ML-r²SCAN predicts that BaPdO3 (#12) has a shear modulus of 30 GPa.